Machine-learning estimates, not calculations

Ag(111) (Fm-3m) covered by Nb(110) (Im-3m) / ML-predicted r²SCAN+rVV10 / work of separation per unit area 2.9 J/m²
NbB(111) (CrB structure) covered by Ba(110) / ML-predicted r²SCAN+rVV10 (remark: this method has passed no lab check, and failed one on pairs that react) / interface separation energy 1.88 J/m²
MoO2(10-1) (P21/c) covered by NbB2(11-20) (P6/mmm) / ML-predicted r²SCAN+rVV10 / work of separation per unit area 1.94 J/m²
NaMgF3(010) (Pnma) covered by SrPd5(10-10) (P6/mmm) / ML-predicted r²SCAN+rVV10 (remark: this method failed a lab check: work of separation) / work of separation per unit area 0.73 J/m²
KO(111) (Cmce) covered by Mo(110) (Im-3m) / ML-predicted r²SCAN+rVV10 (remark: this method failed a lab check: work of separation) / work of separation per unit area 0.46 J/m²
Im-3m Li(111) on Fddd RuGa2(001) / ML-predicted r²SCAN+rVV10 (remark: this method failed a lab check: work of separation) / work of separation per unit area 2.13 J/m²
Fe(110) on LaPO4(010) (monazite structure) / ML-predicted r²SCAN+rVV10 (remark: this method failed a lab check: a work of adhesion's change between two substrates) / interface separation energy 0.78 J/m²
TaO2(100) (P42/mnm) covered by Ni3B(001) (Pnma) / ML-predicted r²SCAN+rVV10 / work of separation per unit area 2.28 J/m²
P21/m Nb2Se3(10-1) on Pm-3m CsCl(110) / ML-predicted r²SCAN+rVV10 (remark: this method failed a lab check: work of separation) / work of separation per unit area 0.38 J/m²
Pd(111) (Fm-3m) covered by MnPd(110) (P4/mmm) / ML-predicted r²SCAN+rVV10 / work of separation per unit area 3.86 J/m²
NdPt2(110) (Fd-3m) covered by ScPd3(100) (Pm-3m) / ML-predicted r²SCAN+rVV10 / work of separation per unit area 3.31 J/m²
V3Sb(111) (Pm-3n) covered by Pd2B(110) (Pnnm) / ML-predicted r²SCAN+rVV10 / work of separation per unit area 3.42 J/m²
P21 Te2O5(001) on C2/c Nb2O5(100) / ML-predicted r²SCAN+rVV10 / work of separation per unit area 1.08 J/m²
CaZrO3(010) (Pnma) covered by Cr3C2(001) (Pnma) / ML-predicted r²SCAN+rVV10 (remark: this method failed a lab check: work of separation) / work of separation per unit area 2.24 J/m²
HoRh(100) (Pm-3m) covered by Ti3O(0001) (P-31c) / ML-predicted r²SCAN+rVV10 / work of separation per unit area 4.61 J/m²
Ag(001) on MoC(10−10) (tungsten carbide structure) / ML-predicted r²SCAN+rVV10 (remark: this method has passed no lab check, and failed one on pairs that react) / interface separation energy 2.56 J/m²
Pd(100) (Fm-3m) covered by TiSi2(010) (Fddd) / ML-predicted r²SCAN+rVV10 / work of separation per unit area 4.21 J/m²
WB2(0001) (P63/mmc) covered by Pb(100) (Fm-3m) / ML-predicted r²SCAN+rVV10 / work of separation per unit area 2.47 J/m²
P6/mmm YCo5(11-21) on P63mc BeO(11-20) / ML-predicted r²SCAN+rVV10 (remark: this method failed a lab check: work of separation) / work of separation per unit area 1.44 J/m²
ScRh3(100) (Pm-3m) covered by YSi2(001) (I41/amd) / ML-predicted r²SCAN+rVV10 / work of separation per unit area 6.14 J/m²
FeCo(110) (Pm-3m) covered by MnBi(10-10) (P63/mmc) / ML-predicted r²SCAN+rVV10 / work of separation per unit area 2.42 J/m²
Cmcm NbB(010) on F-43m GaAs(110) / ML-predicted r²SCAN+rVV10 (remark: this method failed a lab check: work of separation) / work of separation per unit area 2.86 J/m²
Pm-3m LaPd3(100) on Pm-3m YPt3(110) / ML-predicted r²SCAN+rVV10 / work of separation per unit area 3.73 J/m²
TiAlN2(001) (P4/mmm) [rock salt (100)] covered by PdCu3(100) (Pm-3m) / ML-predicted r²SCAN+rVV10 / work of separation per unit area 2.61 J/m²